Estimates, from a fitted model

Columns: ML-estimated hardness [GPa]; ML-estimated fusion temperature [K]
P2SrB, 5.4 1429
K2SrP4S12, 1.53 840
Ti2Tl8BS7, 1.03 865
RbNaGa, 0.86 573
V2I, 2.94 1544
LiMg2AlGe2, 5.3 1171
Cs4Si22.2Pt0.8, 5.7 1246
MgFe2H8, 3.85 716
Sn6Si, 2.25 553
Tl9LaTe6, 1.17 977
TeH6C2O2, 1.26 435
Yb3In2Ag3Pd2O13, 7.1 1536
AlFe6Si, 5.2 1617
Cu0.96Ag0.04Br, 0.57 744
Fe2Au, 2.87 1428
La3Si2, 3.84 1658
GeS2O6, 3.79 638
PdV0.36As0.64, 3.67 1166
Bi2.92Pb0.02Te0.909Ti0.101Se1.73O0.32, 1.02 870
Ta0.05W0.95, 6.0 3500
La0.9854Re0.0146, 0.424 1125
AlRh3 [Pm-3m], 2.71 1833
ScGa12 [I4/mmm], 3.20 622
rubidium zirconate, 2.95 1480
Ho3Ti4Co4P6O33, 8.0 1524
CeHo2Si2, 5.0 1934
Sb3W7, 6.4 1975
MnB1.98Fe0.02 [P6/mmm], 16.6 2092
HoGa6, 3.23 867
CeB12, 27.6 2491
CuRh3, 1.57 1687
ErCrGa4, 4.06 1326